SrMgIn (space group Pnma) | ML-DFT (r2SCAN) | square root of the mean-square Fermi velocity: 3.9 ×10⁵ m/s
Mg5Si3F (space group I4/mcm) | ML-DFT (r2SCAN) | stiffness coefficient c$_{12}$: 42 GPa
W$_{2}$Ni$_{3}$CuAl$_{2}$ (space group P3m1) | ML-DFT (r2SCAN) | optical reflectivity R at 450 nm: 53 %
B$_{10}$H$_{10}$O$_{2}$ (space group P$\bar{1}$) | ML-r2SCAN+SOC | CB spin splitting: 0 meV
Ac$_{3}$NbO$_{7}$ (space group Cmmm) | ML-DFT (r2SCAN) | stiffness coefficient c$_{66}$: 55 GPa
SrBa$_{3}$Si$_{2}$ (space group Pmc2$_{1}$), for T = 300 K | ML-DFT (r2SCAN) | off-diagonal contribution to lattice thermal conductivity in percent: 15
Ta$_{6}$Zn$_{4}$Cr$_{2}$Ga$_{10}$Pb$_{5}$ (space group P3m1) | ML-DFT (r2SCAN) | stiffness coefficient c$_{12}$: 59 GPa
K$_{2}$OsCOBr$_{5}$ (space group Pnma) | ML-DFT (r2SCAN) | combined IR intensity of all vibrational modes: 1318 km/mol
Ag$_{2}$Ca$_{3}$Rh$_{2}$ (space group C2/m) | ML-DFT (r2SCAN) | Debye-averaged speed of sound: 2.2 km/s
Gd$_{2}$GaGe$_{2}$ (space group R3m) | ML-DFT (r2SCAN) | ρ$_{0λ}$ along the best axis: 21 ×10⁻¹⁶ Ω m²
GaRb5O8(OH)2 (space group C2) | ML-DFT (r2SCAN) | phonon free energy at 1000 K: -291 meV/atom
CaIrGaSi$_{2}$ (space group I$\bar{4}$m2) | ML-DFT (r2SCAN) | universal anisotropy index A^U: 0.18